Neural-network predictions for known or invented materials (not simulated directly).

Calculations on a vacant arsenic site in MgAs2O6 (C2/m) with ML-r2SCAN with HSE06 band edges (remark: further charges may be stable) yield a transition level above valence band (+1/0) of 1.67 eV.
With ML-r2SCAN+rVV10, we obtain for amorphous Ta81Si19 oxide (remark: a learned potential made the glass) a density of 6.49 g/cm³.
Calculations on RbPuSiHgSb2S8 (Cmcm) with ML-r2SCAN+rVV10 yield a hole mass of 11.8 m_e.
Calculations on MgCoMnO4 (P2/m) (at 300 K) with ML-r2SCAN+U yield an isotopically pure lattice thermal conductivity of 19.3 W/(m K).
With ML-r2SCAN, we obtain for Ge solute in Ni at 450 K a free energy of segregation to grain boundaries of -0.39 eV.
Calculations on RbLiRe2O8 (C2/m) with ML-r2SCAN yield an electron effective mass of 6.0 m_e.
Calculations on a phosphorus-on-tellurium antisite in Cd4AlPTe4 (I-4) with ML-HSE06 (remark: further charges may be stable) yield a transition level above valence band (+1/0) of 0.04 eV.
Calculations on an Au(100)/Zr3AlN(010) junction with ML-r2SCAN+rVV10 (remark: this method failed a lab check) yield a work of separation of 4.27 J/m².
Calculations on the Cu_Fe–Fe_Cu double antisite in Y2CuFe3 (P6_3/mmc) (charge: 0) with ML-r2SCAN yield an energy to exchange two nearby atoms of -0.04 eV.
With ML-r2SCAN, we obtain for a neutral vacant oxygen site in MgGe(BO3)2 (R-3) (O-rich regime) a formation energy of 6.08 eV.
Calculations on the Hf2Mn3GaSi8Mo3 (121) surface (P4/m) with ML-r2SCAN yield a surface energy of 1.84 J/m2.
Calculations on the FeZn4In (310) surface (C2/m) with ML-RPBE yield an adsorption energy of N by RPBE of 0.34 eV.